Machine-learning estimates, not calculations

ML-estimated HSE06 gives a complex of substitutional Bi on the Si sublattice and Pd in place of one Si atom in diamond cubic Si [Fd-3m] (remark: shallow levels aren't counted) a ε(+1/0) referenced to the valence band edge of 0.5 eV. ML-estimated HSE06 predicts that a nearest-neighbor pair of an extra, interstitial Be atom and Al on the Zn site in zinc-blende ZnS has an energy released by the reaction Al_Zn(+1) + Be_i(+2) → Al_Zn–Be_i(+3) of -0.97 eV. ML-predicted HSE06 gives Fe on the Si site paired with a Si vacancy in the +1 charge state in SiC [F-43m] (3C) a migration enthalpy of 5.24 eV. surrogate r2SCAN gives the -1 state of vacancy-mediated Ta_Al (V_Al partner) in wurtzite AlN a migration energy of 2.91 eV. surrogate HSE06 gives Fe on Ga's site next to Nb on Ga's site in β-Ga2O3 a binding energy when E_F lies at the conduction band's bottom of 0.16 eV. ML-HSE06 predicts that a nearest-neighbor pair of a Ni interstitial and Cu replacing a W atom in 2H-WSe2 has a binding energy (positive if they attract) (Cu_W(-1) + Ni_i(+1) → Cu_W–Ni_i(0)) of 0.98 eV. ML-hybrid DFT (HSE06) predicts that Si on Ga's site next to interstitial vanadium (V, which isn't a vacancy) in wurtzite GaN [P63mc] has a binding energy (positive if they attract) (Fermi level at the conduction band's bottom) of 0.29 eV. ML-HSE06 gives Zr on interstitial sites [+2] in Sc2O3 (bixbyite) a migration barrier of 2.22 eV.